Calculated results with some random noise added

Formula	Space group	Case	Functional	Remark	Result
α-Al2O3	No. 167	nearest-neighbor C_O–Ge_Al pair	approximate DFT-HSE06	C_O–Ge_Al(+3) has rearranged away from the named sites	trap level Et − Ev (+3/+1) 2.77 eV
wurtzite GaN	P63mc	Li on Ga's site next to interstitial F	approximate DFT-HSE06	Li_Ga–F_i can rearrange into a lower defect; F_i can rearrange into a lower defect	E_bind for (Li_Ga–F_i)′′′ formed from Li_Ga′′ + F_i′ (positive if bound) -0.27 eV
monoclinic HfO2	-	nearest-neighbor W_Hf–Y_Hf pair	approximate DFT-HSE06	-	E_bind for (W_Hf–Y_Hf)^{×} formed from W_Hf^{•} + Y_Hf′ (positive if bound) 0.4 eV
monoclinic ZrO2	No. 14	nearest-neighbor Cl_O–H_i pair	approximate DFT-HSE06	-	trap level Et − Ev (+4/+2) 0.64 eV